Estimated by a model fitted to DFT

We ran ML-HSE06 on C on Si's site next to interstitial Cr in 4H-SiC and found that its binding energy evaluated at the conduction band's bottom is 1.53 eV. We ran ML-HSE06 on the Ta_Ge-C_i complex in rutile GeO2 (remark: shallow levels aren't counted) and found that its transition level above valence band (+3/+2) is 1.75 eV. When the 1NN complex of P on the O sublattice with Sb substituting for Al in theta-Al2O3 is calculated with ML-predicted HSE06, the energy lowering upon pairing, P_O(+2) + Sb_Al(+2) → P_O–Sb_Al(+4) is -1.1 eV. We ran ML-estimated HSE06 on an extra Ni atom between lattice sites and C at a site normally held by Si side by side in zinc-blende SiGe (an ordered alloy) and found that its binding energy with pair and constituents neutral is 0.2 eV. We ran ML-HSE06 on the Al_Zr-V_Zr pair in HfZrO4 [Pc] (an ordered alloy) (remark: shallow levels aren't counted) and found that its thermodynamic charge transition level (-1/-3) from the valence band is 1.84 eV. We ran ML-predicted HSE06 on the Si_Ge-Be_i complex in diamond-cubic Ge [Fd-3m] and found that its energy released by the reaction Si_Ge(0) + Be_i(+2) → Si_Ge–Be_i(+2) is -0.03 eV. We ran ML-estimated r2SCAN on interstitial Ta atoms with charge +1 in WS2 (bulk 2H) and found that its rate-limiting migration barrier is 1.3 eV. When C on O's site next to interstitial O in α-quartz SiO2 is calculated with ML-HSE06 (remark: shallow levels aren't counted), the ε(0/-1) above the valence band maximum is 5.16 eV. We ran ML-predicted HSE06 on the nearest-neighbour configuration of a vacancy left by a missing Be atom and Ca occupying one Be site in wurtzite BeO [P63mc] and found that its energy gain upon Ca_Be(0) + v_Be(-2) → Ca_Be–v_Be(-2) is 0.75 eV. We ran ML-HSE06 hybrid DFT on a defect pair of a vanadium interstitial and a Be interstitial in hexagonal gallium nitride (remark: shallow levels aren't counted) and found that its (0/+) charge transition level above the VBM is 3.08 eV. We ran surrogate HSE06 on the Cr_i defect immediately neighbouring the Be_Al substitutional defect in wurtzite AlN (remark: shallow levels aren't counted) and found that its 0/-1 charge-state transition energy above the VBM is 4.58 eV. When S replacing a Si atom next to Zr substituting for Si in diamond cubic Si [Fd-3m] is calculated with ML-estimated HSE06, the binding energy (positive if they attract) (between neutral defects) is 1.03 eV.